These calculated values have been blurred a little, so none is exact

β-Ga2O3 in C2/m, nearest-neighbor pair of F on the O site and a F_O substitution by approximate HSE06 → binding energy for all-neutral constituents -0.58 eV
wurtzite GaN, vacant Ga site beside Ca substituting for Ga by approximate HSE06 (remark: Ca_Ga–v_Ga(+1) can rearrange into a lower defect; the host may rearrange around Ca_Ga–v_Ga(+1); Ca_Ga–v_Ga can rearrange into a lower defect) → association energy for Ca_Ga(0) + v_Ga(+1) → Ca_Ga–v_Ga(+1) 2.12 eV
monoclinic HfO2 in P21/c, extra Cu atom between lattice sites and the Sn-on-Hf substitution on neighbouring sites by approximate HSE06 (remark: some electrons of Sn_Hf–Cu_i(-3) may be the host's own; the host may rearrange around Sn_Hf–Cu_i(-3)) → binding energy with the Fermi level at the conduction band's bottom 0.19 eV
monoclinic ZrO2, Mg_Zr-Si_Zr pair by approximate HSE06 → reaction energy gain for Mg_Zr(-2) + Si_Zr(0) → Mg_Zr–Si_Zr(-2) 0.75 eV
HfZrO4 in Pc, 1NN complex of Si at a site normally held by Hf with one Al atom in place of a host Hf atom, an ordered alloy by approximate HSE06 → binding energy for E_F pinned at mid-gap 0.27 eV
4H-SiC, complex of aluminum in place of one silicon atom and substitutional boron on the carbon sublattice by approximate HSE06 → energy lowering upon pairing, Al_Si(-1) + B_C(0) → Al_Si–B_C(-1) 0.15 eV
zinc-blende GaAs, one N atom in place of a host As atom next to substitutional Se on the As site by approximate HSE06 → binding energy for E_F pinned at mid-gap 0.03 eV
α-Al2O3, nearest-neighbor pair of La on the Al site and C at an Al site by approximate HSE06 (remark: C_Al–La_Al(-4) has rearranged away from the named sites; the host may rearrange around C_Al–La_Al(-4); C_Al–La_Al(-4) may not be converged; the host may rearrange around C_Al(-3)) → charge-conserving binding energy for C_Al(-3) + La_Al(0) + e⁻ → C_Al–La_Al(-4) 2.17 eV